{"formula": "PdZn2F8", "sg": "P21/c", "xc": "ML-r2SCAN", "remark": "without LO-TO splitting", "highest phonon wavenumber at q = 0 (without LO–TO splitting) [cm⁻¹]": 625}
{"formula": "Sr7Ti(BO3)6", "sg": "Pmmm", "xc": "ML-r2SCAN", "remark": "without LO-TO splitting", "highest phonon wavenumber at q = 0 (without LO–TO splitting) [cm⁻¹]": 1433}